These notes report only estimates from a machine-learned model of what the named methods would give, not calculations or measurements. Some random noise has been added.

For the complex binding energy (neutral defects, energy released on pairing) of a Co–Cl defect pair (Co_i–Cl_O) in cubic Y2O3, estimated hybrid DFT (HSE06) yields about -0.1 eV.
What does estimated hybrid DFT (HSE06) give for the neutral binding energy (referenced to the two isolated neutral defects, positive if pairing is favoured) of a single indium atom replacing W adjacent to substitutional selenium on the S site in 1L-WS$_2$? about 0.3 eV.
Estimated hybrid DFT (HSE06) predicts the pair binding energy (neutral charge states, negative if unbound) for the sodium adatom and the molybdenum adatom on neighbouring sites in 1L-MoTe$_2$ to be 1.35 eV.
Our estimated hybrid DFT (HSE06) estimate of the binding energy for neutral defects (energy released on pairing) for an iron–palladium defect pair (Fe_{Zn}–Pd_{i}) in cubic ZnS is about 1.5 eV.
The estimated hybrid DFT (HSE06) prediction for the binding energy (positive if they attract) (between neutral defects) of Na in an interstitial position complexed with Pt in an interstitial position (Na$_\text{i}$–Pt$_\text{i}$) in zircon-type hafnium orthosilicate is 1.6 eV.
For an oxygen-site vacancy complexed with a manganese atom occupying a germanium lattice site (V_O–Mn_Ge) in α-quartz GeO2, the estimated hybrid DFT (HSE06) complex binding energy (neutral defects, energy released on pairing) is about 2.19 eV.
For the Si_O–Ti_i pair in cubic indium(III) oxide, we find the estimated hybrid DFT (HSE06) Eb for neutral defects (energy released on pairing) to be about 2.05 eV.
In estimated hybrid DFT (HSE06), the association energy (neutral pair from neutral constituents, energy cost of separating the pair) associated with Si on Se's site next to interstitial O in 2H-WSe2 (P63/mmc) is about 2.0 eV.
If you need the pairing energy for neutral defects (positive if bound) for Sc on Al's site next to Se on O's site in theta-Al2O3 (C2/m), estimated hybrid DFT (HSE06) gives 0.3 eV.
The estimated hybrid DFT (HSE06) functional places the pair binding energy for iron on the W sublattice and an added niobium atom on top of the layer in adjacent positions in the 1L-WS$_2$ lattice (remark: all defects neutral) at 3.0 eV.
This section concerns the Si–Zr complex (Si_Zn–Zrᵢ) in ZnTe, whose pair binding energy (isolated defects minus complex) for neutral pair from neutral constituents in estimated hybrid DFT (HSE06) is about 1.2 eV.
Next is Sb on Si's site next to Sc on Zr's site in ZrSiO4 (I41/amd), where estimated hybrid DFT (HSE06) puts the E$_b$ (positive if bound) for neutral defects at about 5.8 eV.
The pair binding strength (energy by which the neutral pair lies below its separate neutral constituents) for the boron adatom directly beside the vanadium adatom in 1L-MoTe$_2$, according to estimated hybrid DFT (HSE06), is about 1.3 eV.
Question: For As on Cu's site next to interstitial Ru in Cu2O (Pn-3m), what is the pairing energy (energy released on pairing) for neutral pair from neutral constituents in estimated hybrid DFT (HSE06)? Answer: 2.66 eV.
For the (Ga_Zr + F_O) complex in monoclinic ZrO2, the binding energy of the complex (positive if bound) for neutral defects expected from estimated hybrid DFT (HSE06) is 4.5 eV.
In estimated hybrid DFT (HSE06), the E$_{b}$ (positive means attraction) for neutral defects associated with the Ge$_\text{B}$-Bi$_\text{B}$ complex in c-BN is about 0.12 eV.
